# Predictions of a model fitted to DFT for real and hypothetical materials (not simulated directly)

When interstitial H in BaTi2O5 (Pnma) (in the growth that favours it most) is calculated with ML-r2SCAN with HSE06 band edges (remark: further charges may be stable), the defect formation energy of the -1 charge state for EF at the valence band edge is 5.72 eV.
We ran ML-r2SCAN with HSE06 band edges on N substituting for O in Ca3Zn3Te2O12 (#230) (in the growth that favours it most) (remark: further charges may be stable) and found that its defect formation energy of the -1 charge state for EF at the valence band edge is 6.42 eV.
When an O self-interstitial in ZnBTaO5 (#154) (in the growth that favours it most) is calculated with ML-r2SCAN with HSE06 band edges (remark: further charges may be stable), the defect formation energy of the -1 charge state for EF at the valence band edge is 5.59 eV.
We ran ML-r2SCAN with HSE06 band edges on N substituting for O in La2O3 (#56) (in the growth that favours it most) (remark: further charges may be stable) and found that its defect formation energy of the -1 charge state for EF at the valence band edge is 3.65 eV.